Surrogate-model predictions for materials that may not exist (not first-principles results):

ML-r2SCAN+U run on BiCrO6Te (P-31c) finished: hole mass (along c) = 3.3 m_e
ML-r2SCAN + SOC run on Ba4F14PbS2Zn4 (Ibam) finished: conduction spin splitting coefficient α = 0.0000 eV Å
ML-r2SCAN run on Al2GaLa3O9 (P-3m1) finished: electron mass (along c) = 0.69 m_e
ML-r2SCAN run on BrCa2CuO2 (R-3m) finished: highest phonon frequency = 691 cm-1
ML-r2SCAN run on Lu5O12Ru2 (C2/m) finished: distance to the next conduction band of its spin = 0.08 eV
ML-r2SCAN + SOC run on Na4ZnSi2Se6 (C2) finished: r2SCAN gap with the coupling = 2.95 eV
ML-r2SCAN run on BiNiO2F (P4mm) finished: elastic constant (C13) = 49 GPa
ML-r2SCAN run on Li3Al3Zn2P8Se18O7 (P-1) finished: estimated least direct gap slope with log volume = 0.70 eV